Output of a DFT surrogate for known or invented materials

We ran ML-r2SCAN with HSE06's shift on melt-quenched amorphous In0.35Y0.34Si0.19Al0.12O1.478N0.078 (remark: a learned potential made the glass; this method failed a lab check) and found that its predicted Tauc optical gap is 3.75 eV.
When melt-quenched amorphous 86.4ZrO2-13.6Bi2O3 (mol%) is calculated with ML-r2SCAN with HSE06's shift (remark: a learned potential made the glass; this method failed a lab check), the predicted Tauc optical gap is 4.07 eV.